Approximate values from a learned model (not simulated directly).

Calculations on Ca3MgSn3 in No. 12 with ML-r²SCAN+rVV10 yield a plasma energy of 1.43 eV.